These calculated values have been blurred a little, so none is exact.

This section concerns Sc migration by the vacancy mechanism in Al2O3 (R-3c, corundum, on Al's site, paired with a vacancy of Al, charge -3), whose highest saddle-point energy for solute jumps in approximate HSE06 is 2.2 eV.
For Ti migration by the vacancy mechanism in GaP (F-43m, zinc-blende, on Ga's site, paired with a vacancy of Ga, charge -2), the approximate r²SCAN highest saddle-point energy for solute jumps is about 0.72 eV.
Based on approximate r²SCAN, the highest saddle-point energy for solute jumps for S migration by the vacancy mechanism in SrTiO3 (I4/mcm, tetragonal, on O's site, paired with a vacancy of O, charge +2) is estimated at about 0.9 eV.
Approximate HSE06 predicts the highest saddle-point energy for solute jumps for the N–vacancy pair moving on the C sublattice in diamond-cubic C (Fd-3m, q = -1, unpaired electrons: 2) (remark: If the spin changes on the way, to 0 unpaired electrons, the barrier in r2SCAN could be as low as 5.76 eV; If the spin changes on the way, to 0 unpaired electrons, the barrier in HSE06 could be as low as 6.05 eV, or lower if opposite spins part) to be 5.18 eV.
The approximate HSE06 functional places the highest saddle-point energy for solute jumps for the W–vacancy pair moving on the Hf sublattice in monoclinic HfO2 (P2_1/c, q = -2) (remark: The r2SCAN search in the smaller supercell gave a path whose top lies 0.2 eV above this path's highest saddle in that same cell) at about 3.8 eV.
Based on approximate r²SCAN, the highest saddle-point energy for solute jumps for the N–vacancy pair moving on the O sublattice in zircon-type HfSiO4 (I4_1/amd, q = +1) (remark: In r2SCAN a form with the empty site further from the guest, or the host further rearranged, lies up to 0.4 eV below the lowest compact form) is estimated at 2.58 eV.
The approximate r²SCAN prediction for the highest saddle-point energy for solute jumps of the W–vacancy pair moving on the Zr sublattice in rock-salt ZrN (Fm-3m) (remark: The lowest form has the vacancy as far from the guest as the definition allows, so they may repel, and be kept together only by the definition) is about 4.1 eV.
Result for Ti migration by the vacancy mechanism in SnO2 (P42/mnm, rutile, on Sn's site, paired with a vacancy of Sn, charge -4), approximate r²SCAN level, highest saddle-point energy for solute jumps: about 2.69 eV.
The highest saddle-point energy for solute jumps for the Al–vacancy pair moving on the Zn sublattice in ZnO (q = -1), according to approximate r²SCAN, is about 2.2 eV.
Going by approximate r²SCAN, the highest saddle-point energy for solute jumps for the Sn–vacancy pair moving on the Si sublattice in 3C-SiC (F-43m, q = +1, unpaired electrons: 1) should be about 5.8 eV.
Going by approximate r²SCAN, the highest saddle-point energy for solute jumps for the Pt–vacancy pair moving on the W sublattice in W should be 1.1 eV.
At the approximate r²SCAN level, the highest saddle-point energy for solute jumps for N migration by the vacancy mechanism in MgO (Fm-3m, rock-salt, on O's site, paired with a vacancy of O, charge -1) is 5.3 eV.
